Compound, Functional, Remark, Electron barrier [eV]
ScCu2Ga/AlGaN2(10-10), ML-r2SCAN with HSE06 band edges, this method failed a lab check, 1.68
NbPtSi/c-BN(110), ML-r2SCAN with HSE06 band edges, this method failed a lab check, 2.98